Output of a DFT surrogate for known or invented materials:

Calculations on a barium stannate/strontium titanate heterostructure, coherently strained to (001)-oriented K0.5Na0.5NbO3 with an ML model of a dielectric-dependent hybrid + spin-orbit coupling (remark: this method failed a lab check) yield a conduction-band offset (second layer minus the first layer) of 0.59 eV. With ML-r2SCAN, we obtain for TiPt8 on Si(001), with segregated P an interface energy per unit area of -1.36 J/m2. Calculations on trigonal Nb3CuAsCS4 in P3m1 with ML-r2SCAN yield a shear modulus μ of 33.8 GPa. Calculations on a-Sb40Si18Te42 with ML-r²SCAN+rVV10 (remark: a learned potential made the glass) yield a density of 5.29 g cm⁻³. With ML-r2SCAN, we obtain for Tc3Ru on amorphous ZrO2 with 7 O/nm² between them (remark: a learned potential made the glass; this method failed a lab check) a Φ_m,eff of 4.95 eV. With ML-r2SCAN, we obtain for Tb2GeRuH2 in Amm2 a bulk resistivity at room temperature of 44.7 μΩ-cm. With ML-r²SCAN+rVV10, we obtain for monoclinic K5H2F3 in C2/m a formation enthalpy of -1.90 eV/atom. Calculations on Ti4Ir2InPt in P-6m2 with ML-r2SCAN yield an estimated band gap E_g of 0.00 eV.